## GaPO4 in P-1, #2
ML-r²SCAN results
electronic part of the relative permittivity (ε_el): 2.8